A fitted model's guesses for possibly hypothetical materials (not first-principles results).

crystal	space group	functional	refractive index n (λ = 589 nm)
DyLaFr4Cl2O4	P21/m	ML-r2SCAN shifted to the HSE06 gap	1.87
zinc iodide (ZnI2)	C2/m	ML-r2SCAN+U+rVV10 shifted to the HSE06 gap	2.21
VAsO4	Pnna	ML-r2SCAN shifted to the HSE06 gap	2.56
PuO5Se	P21/m	ML-r2SCAN+rVV10 shifted to the HSE06 gap	2.05
Ba20Rh11IrO48	Pm	ML-r2SCAN shifted to the HSE06 gap	2.20
K19Sb13Te2P3H3	Pmmn	ML-r2SCAN+rVV10 shifted to the HSE06 gap	3.13
Tc3C4BrN2F12	P21/m	ML-r2SCAN+rVV10 shifted to the HSE06 gap	1.88
Fr3AmIr2O6 (francium americium iridium oxide)	P-3m1	ML-r2SCAN shifted to the HSE06 gap	2.20
NpSiHg3Cl10O2	P21/c	ML-r2SCAN+rVV10 shifted to the HSE06 gap	1.89
Fr5K8Rb12Ga25	R3m	ML-r2SCAN shifted to the HSE06 gap+SOC	3.50
Bi12Ta3WO28 (bismuth tantalum tungsten oxide)	P1	ML-r2SCAN shifted to the HSE06 gap	2.51
AgHg2InS4 (silver mercury indium sulfide)	Pmn21	ML-r2SCAN shifted to the HSE06 gap	2.76
Cd5Si4N4S7	Imm2	ML-r2SCAN+rVV10 shifted to the HSE06 gap	2.32
GaAsSe3S	P1	ML-r2SCAN+rVV10 shifted to the HSE06 gap	2.98
RbFeF4	P4/mbm	ML-r2SCAN+U shifted to the HSE06 gap	1.53
K2TlRhF6 (potassium thallium rhodium fluoride)	Fm-3m	ML-r2SCAN shifted to the HSE06 gap	1.67
Cu3IrS2 (copper iridium sulfide)	R-3m	ML-r2SCAN shifted to the HSE06 gap	3.71
LiRhI4 (lithium rhodium iodide)	C2/m	ML-r2SCAN+rVV10 shifted to the HSE06 gap	3.47
Sr2BiGaO5 (strontium bismuth gallium oxide)	Cmc21	ML-r2SCAN shifted to the HSE06 gap	2.14
BaCoCuF7 (barium cobalt copper fluoride)	P21/c	ML-r2SCAN+U shifted to the HSE06 gap	1.61
InCuNpSe3 (indium copper neptunium selenide)	Cmcm	ML-r2SCAN+rVV10 shifted to the HSE06 gap	3.59
K3RbAg2P2 (potassium rubidium silver phosphide)	Pm	ML-r2SCAN+rVV10 shifted to the HSE06 gap	3.08
Y3BiS6 (yttrium bismuth sulfide)	Ia-3	ML-r2SCAN+rVV10 shifted to the HSE06 gap	2.78
LiBrO2	P42/ncm	ML-r2SCAN+rVV10 shifted to the HSE06 gap	1.87
BaAu2H12 (barium gold hydride)	P-4m2	ML-r2SCAN+rVV10 shifted to the HSE06 gap	2.01
Ca3B2As4	P21/c	ML-r2SCAN+rVV10 shifted to the HSE06 gap	3.58
Rb3ScV2O8 (rubidium scandium vanadium oxide)	P-3m1	ML-r2SCAN shifted to the HSE06 gap	1.93
CuCr2Ba2KO9	P63/m	ML-r2SCAN+U shifted to the HSE06 gap	2.41
Sr2MgMoO6	R3	ML-r2SCAN shifted to the HSE06 gap	2.21
Ga2PoSe4	I4/m	ML-r2SCAN+rVV10 shifted to the HSE06 gap	3.31
Zn5Ti5Ca2Ba3Se20	P1	ML-r2SCAN+rVV10 shifted to the HSE06 gap	3.27
C14H28N12O10	P-1	ML-r2SCAN+rVV10 shifted to the HSE06 gap	1.72